Surrogate-model predictions

Crystal, Method, Remark, Ideal work of separation (W_sep) [J/m2]
MAX-phase Ti2GaN(0001)/orthorhombic CuSbS2(001) interface, ML-r2SCAN+rVV10, this method failed a lab check: work of separation, 3.7